crystal	space group	theory	result
Ir2CrSi (iridium chromium silicide)	F-43m, #216	ML-r²SCAN	DOS at the Fermi level 0.320 per eV per atom
Cs2SeS	P31m, #157	ML-r2SCAN+SOC	spin splitting of the valence band 0.18 meV
Ca2(AsO4)(OH)	P21, #4	ML-r²SCAN	mh* along c 7.4 m_e
RbSnF5 (rubidium tin fluoride)	Pca21, #29	ML-r2SCAN shifted to the HSE06 gap	birefringence at 589 nm 0.0104